Al2O2(CN2) (space group P-3m1, no. 164)
functional: ML-DD-r2SCANH with spin-orbit coupling
predicted E_gap: 7.14 eV

ZnCdS (Zn content 12.5%)/In0.25Al0.75P0.8125Sb0.1875 (substrate: GaAs(001))
functional: ML-HSE06 + SOC
remark: this method failed a lab check
CBM of In0.25Al0.75P0.8125Sb0.1875 relative to Zn0.125Cd0.875S: 0.69 eV